Machine-learning estimates, not calculations

Crystal & Space group & System & Theory & Migration barrier [eV] \\
\hline
SiC & P63mc & Ti migration by the vacancy mechanism, 4H, on Si's site, paired with a vacancy of Si, charge 0 & ML-estimated r2SCAN meta-GGA & 4.97 \\